Machine-learning estimates, not calculations

zinc-blende ZnSe in F-43m, Cl on Se's site next to interstitial C
functional: surrogate hybrid DFT (HSE06)
pair binding energy (isolated defects minus complex) for Cl_Se[+] + Cᵢ[-] -> (Cl_Se–Cᵢ)[0]: 0.95 eV

ferroelectric orthorhombic HfO₂, Zr–Ca complex (Zr_Hf–Ca_Hf)
functional: ML-hybrid DFT (HSE06)
pair binding energy (isolated defects minus complex) for neutral pair from neutral constituents: 0.07 eV

2H-MoS₂ in P6₃/mmc, #194, vacancy–Y complex (Va_Mo–Y_Mo)
functional: ML-hybrid DFT (HSE06)
remark: shallow levels aren't counted
(3-/2-) CTL above the VBM: 0.97 eV

rutile SnO₂ in P4₂/mnm, #136, interstitial As (Asᵢ) diffusion, 1+ charge state
functional: ML-estimated DFT (r2SCAN)
migration barrier: 0.89 eV

rhombohedral LaAlO₃, Nb–Ga complex (Nb_Al–Ga_Al)
functional: surrogate hybrid DFT (HSE06)
pair binding energy (isolated defects minus complex) for Ga_Al[0] + Nb_Al[2+] -> (Ga_Al–Nb_Al)[2+]: 0.1 eV

zinc-blende InP in F-43m, As on In's site next to Na on In's site
functional: ML-estimated hybrid DFT (HSE06)
pair binding energy (isolated defects minus complex) for neutral pair from neutral constituents: 2.35 eV

C in Fd-3m, Be on C's site next to interstitial Na
functional: estimated hybrid DFT (HSE06)
pair binding energy (isolated defects minus complex) for Be_C[2-] + Naᵢ[+] -> (Be_C–Naᵢ)[-]: 3.11 eV

Cu2O in Pn-3m, Ge on Cu's site next to a vacancy of O
functional: ML-estimated hybrid DFT (HSE06)
pair binding energy (isolated defects minus complex) for Ge_Cu[0] + Va_O[0] -> (Ge_Cu–Va_O)[0]: 0.41 eV

4H-SiC, Be–Au complex (Be_Si–Au_C)
functional: ML-predicted hybrid DFT (HSE06)
remark: shallow levels aren't counted
(2-/-) CTL above the VBM: 2.14 eV

alpha-Al₂O₃ in R-3c, #167, vacancy–Fe complex (Va_O–Fe_Al)
functional: ML-hybrid DFT (HSE06)
pair binding energy (isolated defects minus complex) for Fe_Al[-] + Va_O[0] -> (Fe_Al–Va_O)[-]: 1.17 eV

diamond cubic Si in Fd-3m, Ag on Si's site next to N on Si's site
functional: surrogate hybrid DFT (HSE06)
remark: shallow levels aren't counted
donor ionization energy (0/+): 0.95 eV

rutile (TiO₂), Se–C complex (Se_O–C_Ti)
functional: ML-predicted hybrid DFT (HSE06)
remark: shallow levels aren't counted
(2+/4+) CTL above the VBM: 0.97 eV

ordered Hf₀.₅Zr₀.₅O₂ in Pc, #7, Ta–S complex (Ta_Hf–S_O), ordered mixed crystal
functional: ML-predicted hybrid DFT (HSE06)
pair binding energy (isolated defects minus complex) for S_O[0] + Ta_Hf[0] -> (S_O–Ta_Hf)[0]: 0.42 eV

α-quartz GeO₂, Cd–As complex (Cd_Ge–As_O)
functional: ML-predicted hybrid DFT (HSE06)
pair binding energy (isolated defects minus complex) for As_O[3+] + Cd_Ge[0] -> (As_O–Cd_Ge)[3+]: 5.97 eV

ZnS in F-43m, Br migration by the interstitial mechanism, zinc-blende, charge +1
functional: ML-estimated hybrid DFT (HSE06)
migration barrier: 0.74 eV

beta-Ga₂O₃ in C2/m, #12, Mn–Zr complex (Mnᵢ–Zr_Ga)
functional: ML-predicted hybrid DFT (HSE06)
pair binding energy (isolated defects minus complex) for Fermi level at the conduction band minimum: 0.04 eV